Estimates for ideal, clean interfaces

crystal  functional  remark  result
I4/mmm Ca4P2O(001) on P4mm BaTiO3(100)  ML-estimated r2SCAN+rVV10  -  work per unit area to separate the interface into two free surfaces 1.57 J m-2
KCl(100) (Fm-3m) with a Sc<sub>2</sub>S<sub>3</sub>(001) (Fddd) overlayer  ML-estimated r2SCAN+rVV10  -  work per unit area to separate the interface into two free surfaces 0.43 J m-2
Mo(110) on Ta2Si(112) (CuAl2 structure)  ML-estimated r2SCAN+rVV10  this method has passed no lab check, and failed one on pairs that react  reversible work per unit area to separate the interface into two free surfaces 4.6 J m-2
Cmcm HfGe2(010) on Fm-3m ThN(111)  ML-estimated r2SCAN+rVV10  -  work per unit area to separate the interface into two free surfaces 3.39 J m-2